Machine-learning estimates, not calculations

ML-predicted HSE06 run on wurtzite AlN [P63mc], single Cl atom replacing N in the first coordination shell of substitutional Be on the Al site finished: binding energy (positive if they attract) (Fermi level at the conduction band's bottom) = 1.17 eV
ML-estimated HSE06 run on 4H-SiC [P63mc], first-neighbour pair formed by one Au atom in place of a host Si atom and substitutional Be on the Si site finished: binding energy of the pair in charge state -1 = 0.6 eV
surrogate HSE06 run on wurtzite GaN [P63mc], complex of Cl substituting for N and one Co atom in an interstitial position at nearest-neighbour separation finished: association energy for Cl_N(+2) + Co_i(+1) → Cl_N–Co_i(+3) = -1.08 eV
ML-HSE06 run on sapphire (Al2O3), single Te atom replacing O directly beside one N atom in place of a host O atom (remark: shallow levels aren't counted) finished: location of ε(+2/+1) above the valence band edge = 1.88 eV